# Surrogate-model predictions for materials that may not exist (not calculations)

At the ML-G0W0 with spin-orbit coupling level, Sr₃P₂H₄ in Pna2₁ shows an estimated E_g of 2.68 eV.
At the ML model of an optimally tuned hybrid with spin-orbit coupling level, Al(NH₃)Br₃ in R3m shows an estimated E_g of 6.88 eV.
According to ML-DFT-HSE06, BaSrHoNbO₆ in F4̄3m (remark: 4f levels left out) has an estimated E_g of 4.46 eV.
At the ML-DFT-HSE06 level, Mg₂Si₂AsN₃ in C2 shows an estimated E_g of 3.02 eV.
At the ML-DFT-HSE06 level, BaPa₂CrN₅ in Cm shows an estimated E_g of 1.34 eV.
According to ML-DFT-HSE06, ThPS in P4/nmm has an estimated E_g of 0.00 eV.
At the ML-DFT-HSE06 level, Sr₂LiLaYAgS₆ in P2₁ shows an estimated E_g of 2.54 eV.
At the ML-G0W0 with spin-orbit coupling level, CuCoPtS₄ in P2₁ shows an estimated E_g of 0.64 eV.